Rough figures, taken from calculations and perturbed at random.

With approximate r²SCAN+rVV10 with HSE06 band edges, the p-type SBH for P-62m Yb3Si5(10-10) on P63mc BeO(10-10) (remark: this method failed a lab check: a barrier's change between two metals on one substrate) is about 5.10 eV.
Using approximate DFT-r2SCAN, we find that the change in ΔEv and ΔEc (Si₀.₅Ge₀.₅ − Si) for the Si₀.₅Ge₀.₅/Si(111) heterostructure with an interfacial Ge or Si atom replaced by Sn (0.65×10¹⁴ per cm²) (remark: the alloy is an ordered stand-in) is about 0.00 eV.
For reference, the approximate DFT-HSE06 metastable (4+/5+) thermodynamic transition level below the conduction band edge for a pair made of a C substitutional on O and a missing O atom in ordered Hf₀.₅Zr₀.₅O₂ (Pc, No. 7, an ordered alloy) is 3.17 eV.
Approximate PBE0 | a pair made of a Sr substitutional on Zr and a H interstitial in monoclinic zirconium oxide | association energy ((Sr_Zr–Hᵢ)³⁻ from Sr_Zr²⁻ + Hᵢ¹⁻, > 0 is attractive) | 0.07 eV
Within approximate r²SCAN with HSE06 band edges, the p-type SBH for a TaPd₂/ZnO(0001) Schottky junction (remark: this method failed its lab check) comes to about 3.4 eV.
Modelling In0.9375Ga0.0625As0.8125Sb0.1875/AlSb on GaAs0.0625Sb0.9375(001) with approximate HSE06 with spin–orbit coupling, one finds that the valence band step from AlSb to In₀.₉₃₇₅Ga₀.₀₆₂₅As₀.₈₁₂₅Sb₀.₁₈₇₅ is about 0.16 eV.
For substitutional B on the Ga or In site at the In₀.₅Ga₀.₅As/InP(001) heterointerface (1.43×10¹⁴ per cm²), we find the approximate DFT-r2SCAN interface segregation energy with respect to a bulk-like site in In₀.₅Ga₀.₅As to be about -0.2 eV.
Property: change in the band discontinuities ΔEv and ΔEc (In₀.₅Ga₀.₅P minus GaAs); system: an interstitial hydrogen atom at the interface of In₀.₅Ga₀.₅P grown on (001)-oriented GaAs (1.56×10¹⁴ per cm²); approximate DFT-r2SCAN value: 0.04 eV.
